Calculated results with some random noise added

Q: What does approximate HSE06 give for As on N's site next to Li on Ga's site in wurtzite GaN (P63mc) (remark: As_N–Li_Ga can rearrange into a lower defect)?
A: The pair binding energy (neutral defects, isolated defects minus complex) is 2.12 eV.

Q: What does approximate HSE06 give for a C–vacancy defect pair (C_S–V_Mo) in 2H-MoS2 (remark: C_S–v_Mo can rearrange into a lower defect)?
A: The pair binding energy (Fermi level at the valence band maximum, isolated defects minus complex) is 3 eV.

Q: What does approximate r²SCAN give for V_Cu-mediated Ge_Cu diffusion in cubic Cu (Fm-3m, cubic) (fcc)?
A: The 3D migration energy barrier E_m is 0.69 eV.

Task: estimate the approximate HSE06 result for a Ti–vacancy defect pair (Ti_Hf–V_O) in orthorhombic HfO2 (Pca21, orthorhombic).
Answer: (+2/+1) defect level above the top of the valence band 3.41 eV

Q: What does approximate HSE06 give for a Ga–Sn defect pair (Ga_Si–Sn_Si) in c-Si?
A: The pair binding energy ((Ga_Si–Sn_Si)^0 formed from Ga_Si^-1 + Sn_Si^0 + h⁺, isolated defects minus complex) is 0.13 eV.

Q: What does approximate HSE06 give for a Be–Li defect pair (Be_Al–Li_Al) in w-AlN?
A: The pair binding energy (neutral defects, isolated defects minus complex) is 0.54 eV.

Task: estimate the approximate HSE06 result for La on Zr's site next to N on O's site in monoclinic ZrO2 (P21/c).
Answer: (0/-2) defect level above the top of the valence band 2.7 eV

Q: What does approximate HSE06 give for a copper divacancy (V_Cu–V_Cu) in cuprite (Cu2O) (remark: the host may rearrange around v_Cu–v_Cu(-1))?
A: The (0/-1) defect level above the top of the valence band is 0.76 eV.

Task: estimate the approximate HSE06 result for a Te–vacancy defect pair (Te_Sb–V_Ga) in zinc blende GaSb (F-43m, cubic).
Answer: (0/-1) defect level above the top of the valence band -0.16 eV

Q: What does approximate r²SCAN give for V_O-mediated C_O diffusion in cubic MgO (Fm-3m, cubic) (rock-salt, charge state 0, unpaired electrons: 2) (remark: If the spin changes on the way, to 0 unpaired electrons, the barrier in r2SCAN could be as low as 3.45 eV; If the spin changes on the way, to 0 unpaired electrons, the barrier in HSE06 could be as low as 3.22 eV)?
A: The 3D migration energy barrier E_m is 3.99 eV.

Task: estimate the approximate HSE06 result for a N–Ti defect pair (N_O–Ti_Hf) in monoclinic ordered Hf0.5Zr0.5O2 (Pc, monoclinic) (an ordered alloy).
Answer: pair binding energy ((N_O–Ti_Hf)^-3 formed from N_O^-1 + Ti_Hf^-2, isolated defects minus complex) 0.07 eV

Task: estimate the approximate HSE06 result for a Si–H defect pair (Si_Al–H_i) in zinc blende AlAs.
Answer: pair binding energy (Fermi level in the middle of the gap, isolated defects minus complex) 0.76 eV

Q: What does approximate HSE06 give for a vacancy–H defect pair (V_Ge–H_i) in Ge-I?
A: The pair binding energy (neutral defects, isolated defects minus complex) is 2.56 eV.

Task: estimate the approximate HSE06 result for an Al–Sn defect pair (Al_Si–Sn_Si) in alpha-quartz SiO2.
Answer: pair binding energy (neutral defects, isolated defects minus complex) 0.35 eV

Q: What does approximate HSE06 give for Ar migration by the interstitial mechanism in Si3N4 (P63/m) (β-phase, charge 0)?
A: The E_mig along [0 0 1] is 0.45 eV.

Task: estimate the approximate r²SCAN result for V_Ti-mediated Y_Ti diffusion in tetragonal TiO2 (P42/mnm, tetragonal) (rutile, charge state -5) (remark: The guest and the vacancy have formal charges of one sign, so they may repel, and be kept together only by the definition).
Answer: E_mig along [0 0 1] 2.36 eV

Q: What does approximate HSE06 give for Ti on Ga's site next to Zn on Ga's site in β-Ga2O3 (C2/m)?
A: The pair binding energy (Fermi level at the conduction band minimum, isolated defects minus complex) is -0.21 eV.

Task: estimate the approximate HSE06 result for a C–H defect pair (C_B–H_i) in zinc blende BN.
Answer: pair binding energy ((C_B–H_i)^+2 formed from C_B^+1 + H_i^+1, isolated defects minus complex) -0.48 eV

Q: What does approximate HSE06 give for a nitrogen–silicon divacancy (V_N–V_Si) in orthorhombic Si2N2O (Cmc21, orthorhombic) (remark: v_N–v_Si(-1) can rearrange into a lower defect; v_N–v_Si can rearrange into a lower defect)?
A: The (0/-1) defect level above the top of the valence band is 2.13 eV.

Task: estimate the approximate HSE06 result for a C–Mg defect pair (C_O–Mg_Al) in corundum (Al2O3) (remark: C_O–Mg_Al(+5) may not be converged; the host may rearrange around C_O–Mg_Al(+3)).
Answer: (+5/+3) defect level above the top of the valence band 1.48 eV

Q: What does approximate HSE06 give for C on Si's site next to C on Si's site in 4H-SiC (P63mc)?
A: The pair binding energy ((C_Si–C_Si)^+2 formed from C_Si^0 + C_Si^0 + 2 h⁺, isolated defects minus complex) is 0.28 eV.

Q: What does approximate HSE06 give for Ga on Sn's site next to Ta on Sn's site in rutile SnO2 (P42/mnm)?
A: The (+1/0) defect level above the top of the valence band is 0.11 eV.

Q: What does approximate r²SCAN give for Mg migration by the vacancy mechanism in Mo (Im-3m) (bcc, on Mo's site, paired with a vacancy of Mo)?
A: The 3D migration energy barrier E_m is 1.65 eV.

Q: What does approximate HSE06 give for a cadmium–tellurium divacancy (V_Cd–V_Te) in cubic CdTe?
A: The pair binding energy ((V_Cd–V_Te)^+2 formed from V_Cd^0 + V_Te^+2, isolated defects minus complex) is 0.66 eV.